Rough figures, taken from calculations and perturbed at random

compound; space group; system; functional; remark; result
wurtzite ZnO; P63mc; 1NN complex of Al on the Zn sublattice with an interstitial H atom; approximate HSE06; -; energy gain upon Al_Zn(+1) + H_i(+1) → Al_Zn–H_i(+2) -0.24 eV
3C-SiC; -; nearest-neighbour configuration of C on the Si sublattice and the H interstitial; approximate HSE06; -; complex binding energy for total charge 0 2.08 eV
bixbyite Y2O3; -; complex of a Ge_Y substitution and a Si_Y substitution; approximate HSE06; -; reaction energy gain for Ge_Y(-1) + Si_Y(-1) → Ge_Y–Si_Y(-2) 0.9 eV
zinc-blende GaAs; -; As_Ga-S_As pair; approximate HSE06; -; defect-pair binding energy for As_Ga(0) + S_As(+1) → As_Ga–S_As(+1) 1.33 eV
Hf0.5Zr0.5O2 in hafnia's polar orthorhombic form, with Hf and Zr in alternate (001) planes; -; C on O's site next to Si on Hf's site; approximate HSE06; -; +1/-2 level, VBM-referenced 3.21 eV
rutile GeO2; -; Sb_Ge substitution paired with a missing germanium atom; approximate HSE06; "v_Ge(-4) may not be converged; v_Ge can rearrange into a lower defect"; equilibrium binding energy at the conduction band's bottom 2.01 eV
2H-AlN; -; Zr on Al's site next to a vacancy of Al; approximate HSE06; v_Al can rearrange into a lower defect; binding energy in the neutral charge state 4.52 eV
wurtzite GaN; P63mc; nearest-neighbour configuration of Mn substituting for Ga and the V_N defect; approximate HSE06; -; binding energy for E_F pinned at the valence band's top -0.41 eV
rutile TiO2; -; Ga_Ti-Nb_Ti complex; approximate HSE06; sensitive to the host's soft mode; binding energy associated with Ga_Ti(-1) + Nb_Ti(0) → Ga_Ti–Nb_Ti(-1) 0.2 eV
sapphire (Al2O3); -; Si substituting for Al beside Ge substituting for Al; approximate HSE06; -; binding energy (positive if they attract) (Ge_Al(-1) + Si_Al(-1) → Ge_Al–Si_Al(-2)) 1.56 eV
cubic BAs; -; nearest-neighbor pair of a vacant B site and substitutional Si on the B sublattice; approximate HSE06; -; -1/-2 level, VBM-referenced 0.91 eV
β-Ga2O3; -; complex of substitutional Zn on the Ga site and the In-on-Ga substitution at nearest-neighbour separation; approximate HSE06; -; defect-pair binding energy for In_Ga(0) + Zn_Ga(-1) → In_Ga–Zn_Ga(-1) 0.25 eV
polar orthorhombic HfO2; -; nitrogen substituting for oxygen paired with scandium on the hafnium site; approximate HSE06; "the host may rearrange around N_O–Sc_Hf(+4); N_O–Sc_Hf(+4) may not be converged; the host may rearrange around N_O(+5); N_O(+5) may not be converged"; binding energy (attraction positive) for N_O(+5) + Sc_Hf(-1) → N_O–Sc_Hf(+4) 1.29 eV
hafnon, HfSiO4; -; B on Si's site next to Ti on Hf's site; approximate HSE06; -; energy of the -2/-3 transition above the valence band top 6.81 eV
monoclinic ZrO2; -; Cl_O-Sc_Zr complex; approximate HSE06; -; +2/0 ionization level above the VBM 1.41 eV
C; Fd-3m; B_C-Be_C pair; approximate HSE06; -; transition level below conduction band (0/-1) 4.29 eV
CuAu-I ordered InGaAs2; -; vacancy of As next to a vacancy of Ga, an ordered alloy; approximate HSE06; v_Ga can rearrange into a lower defect; defect-pair binding energy for v_As(+1) + v_Ga(-3) → v_As–v_Ga(-2) 1.37 eV
germanium; -; B_Ge–V_Ge complex with charge -1; approximate r2SCAN; At the lowest form or the saddle a carrier is only weakly bound, and spreads over much of the supercell; energy barrier for diffusion (excluding formation) (in all three dimensions) 2.16 eV
fluorite CaF2; -; La substituting for Ca paired with a Na atom occupying a Ca site; approximate HSE06; -; energy released by the reaction La_Ca(0) + Na_Ca(-1) → La_Ca–Na_Ca(-1) 0.39 eV
bixbyite In2O3; -; 1NN complex of the Zn-on-In substitution with substitutional Zr on the In site; approximate HSE06; -; energy gain upon Zn_In(-1) + Zr_In(+1) → Zn_In–Zr_In(0) 0.69 eV
rhombohedral LaAlO3; -; Si_Al-V_O complex; approximate HSE06; -; +2/+1 ionization level above the VBM 3.31 eV
alpha-quartz SiO2; -; As_Si substitutional defect with a vacancy left by a missing Si atom as its nearest neighbour; approximate HSE06; "As_Si–v_Si(-1) has rearranged away from the named sites; the host may rearrange around As_Si–v_Si(-1)"; binding energy (Fermi level at mid-gap) 3.28 eV
Mo; -; Si_Mo–V_Mo pair, bcc; approximate r2SCAN; -; activation energy for migration (in all three dimensions) 2.02 eV
silicon; -; Ti interstitial with charge 0, unpaired electrons: 2; approximate r2SCAN; -; kinetic barrier to long-range diffusion (in all three dimensions) 1.95 eV
zinc-blende InP; -; C_P-Cd_In pair; approximate HSE06; C_P–Cd_In can rearrange into a lower defect; binding energy of the complex formed via C_P(-1) + Cd_In(-1) + h⁺ → C_P–Cd_In(-1) -0.38 eV
hexagonal La2O3; P-3m1; N_O-Si_La pair; approximate HSE06; N_O–Si_La(+5) may not be converged; ε(+5/+3) above the valence band maximum 1.64 eV
rock-salt MgO; -; Ti in place of one Mg atom next to a H atom at an interstitial site; approximate HSE06; -; pair binding energy for a Fermi level at mid-gap -0.35 eV
bulk 2H-MoS2; -; one O atom in place of a host S atom and C occupying one S site on neighbouring sites; approximate HSE06; C_S–O_S(0) has its parts in two layers; binding energy in the neutral charge state 0.03 eV
bulk hexagonal BN; -; Be on B's site next to Si on B's site; approximate HSE06; -; fixed-charge binding energy (q = +1) 0.37 eV
β-Si3N4; -; Ti-on-Si substitution as a nearest neighbour of a single C atom replacing Si; approximate HSE06; "some electrons of C_Si–Ti_Si(-4) may be the host's own; C_Si–Ti_Si(-4) may not be converged"; charge-conserving binding energy for C_Si(-2) + Ti_Si(-2) → C_Si–Ti_Si(-4) -0.09 eV
zinc-blende ZnS; F-43m; first-neighbour pair formed by Cl on the S sublattice and a vacancy left by a missing Zn atom; approximate HSE06; -; binding energy of the neutral pair 3.42 eV
zinc-blende AlAs; -; complex of a V_Al vacancy and an As vacancy; approximate HSE06; v_Al can rearrange into a lower defect; charge-conserving binding energy for v_Al(0) + v_As(+1) → v_Al–v_As(+1) 2.15 eV